Wherever a method is named below, the value is a machine-learned estimate of what it would give, not a calculation or measurement. Some random noise has been added.

If you need the interfacial segregation energy (energy at the preferred interface site, taking the semiconductor interior as zero) for TaNi2 on Si(111) with As on the Si sublattice at the interface (remark: an idealized interface), ML-predicted r2SCAN gives about -0.9 eV.
For a system consisting of an interstitial Li atom added to the SnV cluster in germanium (remark: all defects neutral), the ML-predicted HSE06 stepwise interstitial binding energy is about 1.1 eV.
Note on an interface between Zr2Si and Ge(001) containing In substituting for Ge (remark: an idealized interface): best-site segregation energy (interface minus semiconductor interior) with ML-predicted r2SCAN is -1.2 eV.
This section concerns Bi on the O sublattice and the As-on-O substitution side by side in monoclinic HfO2 (remark: all defects neutral), whose pairwise binding energy in ML-predicted HSE06 is 1.4 eV.
Applied to an interface between Ir and Ge(001) containing an interstitial B atom (remark: an idealized interface), ML-predicted r2SCAN gives the solute segregation energy (energy with the dopant at its preferred interface site less that with it in the semiconductor) as -2.8 eV.
Next is the 1NN complex of an interstitial Li atom with substitutional P on the O site in quartz-type GeO2, where ML-predicted HSE06 puts the binding energy (drop in energy from two distant neutral defects to one neutral pair) at 2.6 eV.
With the ML-predicted HSE06 functional, the interstitial trapping energy (energy before capture minus energy after, neutral charge states throughout) for the Al interstitial attached to a vacancy whose nearest neighbours include one C in Ge works out to 6.20 eV.
The short answer is that the ML-predicted HSE06 pair binding energy (energy of the isolated neutral defects minus that of the neutral pair) for a single O vacancy directly beside Pt at an interstitial site in BeO is 6.9 eV.
For the interfacial work of separation of LiF(110) (rock salt structure) covered first with H at a dose of 1.2e15 cm^-2 and then with Mg(0001) (remark: not checked against measurements), ML-predicted r2SCAN yields 0.65 J/m2.
